Values estimated by a neural network for possibly hypothetical materials (not first-principles results)

Calculations on substitutional As on the Sb site (As_Sb) in Sb₂S₃ [Pnma, no. 62] (in the growth regime where the defect forms most readily) with ML-r2SCAN+rVV10 with HSE06 band edges (remark: further charges may be stable) yield a formation energy with Fermi level in mid gap of 0.09 eV. With ML-r2SCAN with HSE06 band edges, we obtain for substitutional N on the O site (N_O) in GaTaO₄ [P2/c, no. 13] (in the growth regime where the defect forms most readily) (remark: further charges may be stable) a formation energy with Fermi level in mid gap of 2.15 eV. Calculations on substitutional Sn on the Au site (Sn_Au) in Au₃AlN₄ [Pm, no. 6] (in the growth regime where the defect forms most readily) with ML-r2SCAN with HSE06 band edges (remark: further charges may be stable) yield a formation energy with Fermi level in mid gap of 1.87 eV. Calculations on substitutional Li on the Cd site (Li_Cd) in ordered Mg₀.₂₅Cd₀.₇₅Se [Pmn2₁, no. 31] with an ML model of the study of a defect (r2SCAN, against HSE06's band edges) (remark: further charges may be stable) yield a defect's formation energy in mid-gap, under the growth that favours it of 0.36 eV. Calculations on substitutional Be on the Si site (Be_Si) in ordered SiSe₀.₅S₁.₅ [Cm, no. 8] (in the growth regime where the defect forms most readily) with ML-r2SCAN+rVV10 with HSE06 band edges (remark: further charges may be stable) yield a formation energy with Fermi level in mid gap of 1.59 eV. With ML-r2SCAN+rVV10 with HSE06 band edges, we obtain for substitutional N on the Te site (N_Te) in Au₃NbTe₄ [P4̄3m, no. 215] (in the growth regime where the defect forms most readily) (remark: further charges may be stable) a formation energy with Fermi level in mid gap of 2.83 eV. With an ML model of the study of a defect (r2SCAN, against HSE06's band edges), we obtain for substitutional Na on the Zn site (Na_Zn) in ordered Hg₀.₂₅Zn₀.₇₅O [Pmn2₁, no. 31] (remark: further charges may be stable) a defect's formation energy in mid-gap, under the growth that favours it of 1.57 eV. With an ML model of the study of a defect (r2SCAN+rVV10, against HSE06's band edges), we obtain for substitutional Si on the Ga site (Si_Ga) in Ga₈SbN₇ [F4̄3m, no. 216] (remark: further charges may be stable) a defect's formation energy in mid-gap, under the growth that favours it of 0.11 eV. With ML-r2SCAN+rVV10 with HSE06 band edges, we obtain for substitutional Au on the Mg site (Au_Mg) in ordered Mg₀.₅Zn₀.₅Se [R3m, no. 160] (in the growth regime where the defect forms most readily) (remark: further charges may be stable) a formation energy with Fermi level in mid gap of 0.84 eV. Calculations on an As vacancy defect (v_As) in Cd₂Ge₂AsP₃ [C2, no. 5] (in the growth regime where the defect forms most readily) with ML-r2SCAN with HSE06 band edges (remark: further charges may be stable) yield a formation energy with Fermi level in mid gap of 1.63 eV. With ML-r2SCAN with HSE06 band edges, we obtain for P on the Ga site (P_Ga) in GaP [F4̄3m, no. 216] (in the growth regime where the defect forms most readily) (remark: further charges may be stable) a formation energy with Fermi level in mid gap of 1.97 eV. Calculations on Sb on the Ga site (Sb_Ga) in GaSb [P6₃mc, no. 186] (in the growth regime where the defect forms most readily) with ML-r2SCAN+rVV10 with HSE06 band edges (remark: further charges may be stable) yield a formation energy with Fermi level in mid gap of 1.62 eV. With ML-r2SCAN+rVV10 with HSE06 band edges, we obtain for substitutional Li on the Hg site (Li_Hg) in CuHg₂AlSe₄ [I4̄, no. 82] (in the growth regime where the defect forms most readily) (remark: further charges may be stable) a formation energy with Fermi level in mid gap of 0.25 eV. With ML-r2SCAN+rVV10 with HSE06 band edges, we obtain for substitutional Cu on the Cd site (Cu_Cd) in ordered Cd₀.₈₇₅Zn₀.₁₂₅Te [F4̄3m, no. 216] (in the growth regime where the defect forms most readily) (remark: further charges may be stable) a formation energy with Fermi level in mid gap of 0.24 eV. Calculations on S on the Ge site (S_Ge) in Ge₂SnS₄ [P2₁/c, no. 14] (in the growth regime where the defect forms most readily) with ML-r2SCAN+rVV10 with HSE06 band edges (remark: further charges may be stable) yield a formation energy with Fermi level in mid gap of 1.93 eV. With an ML model of the study of a defect (r2SCAN, against HSE06's band edges), we obtain for an O interstitial (Oᵢ) in PbCl2-type CaF₂ (remark: further charges may be stable) a defect's formation energy in mid-gap, under the growth that favours it of 3.71 eV. Calculations on a H interstitial (Hᵢ) in HgZn₂Te₃ [Cc, no. 9] with an ML model of the study of a defect (r2SCAN+rVV10, against HSE06's band edges) (remark: further charges may be stable) yield a defect's formation energy in mid-gap, under the growth that favours it of 1.93 eV. With ML-r2SCAN with HSE06 band edges, we obtain for substitutional Al on the C site (Al_C) in Mg₂Ti(CN₂)N₂ [P3̄m1, no. 164] (in the growth regime where the defect forms most readily) (remark: further charges may be stable) a formation energy with Fermi level in mid gap of 2.74 eV. With ML-r2SCAN with HSE06 band edges, we obtain for a native F interstitial (Fᵢ) in Rb₂SiF₆ [Fm3̄m, no. 225] (in the growth regime where the defect forms most readily) (remark: further charges may be stable) a formation energy with Fermi level in mid gap of 0.90 eV. With ML-r2SCAN with HSE06 band edges, we obtain for C on the H site (C_H) in C₆H₆ClN₃O₂ [Pc, no. 7] (in the growth regime where the defect forms most readily) (remark: further charges may be stable) a formation energy with Fermi level in mid gap of 1.63 eV. Calculations on a W interstitial (Wᵢ) in CuInSe₂ [I4̄2d, no. 122] with an ML model of the study of a defect (r2SCAN, against HSE06's band edges) (remark: further charges may be stable) yield a defect's formation energy in mid-gap, under the growth that favours it of 3.92 eV. Calculations on a Cl interstitial (Clᵢ) in Ga₃ScP₄ [I4̄2m, no. 121] with an ML model of the study of a defect (r2SCAN, against HSE06's band edges) (remark: further charges may be stable) yield a defect's formation energy in mid-gap, under the growth that favours it of 2.89 eV. With ML-r2SCAN with HSE06 band edges, we obtain for Al on Ba's site in BaAl4O7 [Pmn21] (in the growth that favours it most) (remark: further charges may be stable) a formation energy with Fermi level in mid gap of 2.31 eV. Calculations on substitutional Li on the Hg site (Li_Hg) in HgAlPSe [R3m, no. 160] with an ML model of the study of a defect (r2SCAN+rVV10, against HSE06's band edges) (remark: further charges may be stable) yield a defect's formation energy in mid-gap, under the growth that favours it of 0.50 eV.